Machine-learning estimates, not calculations

[surrogate r2SCAN+rVV10] hexagonal Co(0001) with a Hf2S(0001) overlayer: interface separation energy = 4.49 J/m^2
[surrogate r2SCAN+rVV10] KLaTe2(0001) with a MgI2(0001) overlayer: interface separation energy = 0.13 J/m^2